Surrogate-model predictions

Mg(101̄0) [P6₃/mmc] deposited on MoP(101̄0) [P6̄m2] was studied in ML-predicted r2SCAN+rVV10, where its separation work equals 2.2 J/m².
Within ML-predicted r2SCAN+rVV10, RuAs₂(101) [Pnnm] deposited on ZnIn₂Te₄(001) [I4̄] is found to have a separation work of 1.28 J/m².
KSmS₂(101̄1) [R3̄m] deposited on ZnGeP₂(110) [I4̄2d] was studied in ML-predicted r2SCAN+rVV10, where its separation work equals 0.46 J/m².
RuIn₃(001) [P4₂/mnm] deposited on B(011̄2) [R3̄m] was studied in ML-predicted r2SCAN+rVV10, where its separation work equals 2.81 J/m².